Surrogate-model predictions

Compound; Symmetry; System; Theory; Migration barrier [eV]
θ-aluminium oxide; -; Br interstitial migration, q = +3; ML-predicted DFT-r2SCAN; 1.09
tetragonal stannous oxide; -; Ta interstitial migration, q = +3; ML-estimated DFT-HSE06; 1.4
bixbyite yttrium(III) oxide; -; B interstitial migration, q = +1; estimated DFT-r2SCAN; 1.55
rutile stannic oxide; -; K interstitial migration, q = +1; estimated DFT-r2SCAN; 0.38
zinc-blende cadmium telluride; -; P interstitial migration, q = +3; ML-estimated DFT-r2SCAN; 0.98
zinc-blende gallium(III) arsenide; -; V_As-mediated S_As diffusion, q = -1; ML-DFT-r2SCAN; 2.83
3C-silicon carbide; -; V_C-mediated Mg_C diffusion, q = -3; surrogate DFT-HSE06; 4.78
YF3; Pnma; Ga migration by the interstitial mechanism, orthorhombic, charge +3; surrogate DFT-HSE06; 1.66